These calculated values have been blurred a little, so none is exact

## wurtzite GaN, one Be atom in an interstitial position immediately neighbouring Fe occupying one Ga site
approximate HSE06 results
binding energy of the pair in charge state +2: 0.6 eV

## sapphire (Al2O3), C_O-Y_Al complex
approximate HSE06 results
binding energy (positive if they attract) (C_O(+1) + Y_Al(0) → C_O–Y_Al(+1)): 0.35 eV